A fitted model's guesses for possibly hypothetical materials:

ML-DFT (PBEsol) run on LaAg5In2 (P21/m) finished: electron-phonon resistivity at 300 K = 31.9 uOhm cm
ML-DFT (r2SCAN) run on hafnium (No. 194), isolated Ir solute atom finished: solution energy relative to the elemental solute = -0.38 eV
ML-DFT (r2SCAN) run on ScH2 on O-terminated diamond(110) finished: specific interfacial energy = -4.39 J/m2
ML-DFT (r2SCAN) run on La3InTe6 (No. 4) finished: hole effective mass mh* = 0.67 m0
ML-hybrid DFT (HSE06) run on Gd18Sc2Co3TeI4F30 (No. 38) finished: estimated VBM–CBM gap = 0.55 eV
ML-HSE06 with spin–orbit coupling run on GaAsP (P content 18.75%)–AlGaAs (Al content 37.5%) heterointerface, pseudomorphic on In0.4375Al0.5625P(001) (remark: this method failed a lab check) finished: Ev(first layer) - Ev(second layer) = 0.15 eV
ML-DFT (r2SCAN) run on Sr2Li3As3 (No. 187), (As_Li + Li_As) defect complex, charge: 0 finished: formation energy of a pair of neighbouring anti-site defects = 3.48 eV
ML-r²SCAN+U run on TaV(PO4)2 (No. 12) finished: electron effective mass m* = 2.9 m0
ML-r²SCAN and HSE06 run on Zn2Ru2O7 (No. 227) finished: ion-clamped dielectric constant = 10.1
ML-DFT (r2SCAN) run on Sr2ZnIr4Si3 (No. 115) finished: shear modulus = 63 GPa
ML-DFT (r2SCAN) run on MgW2Ir3 (P4/mmm) finished: estimated VBM–CBM gap = 0.00 eV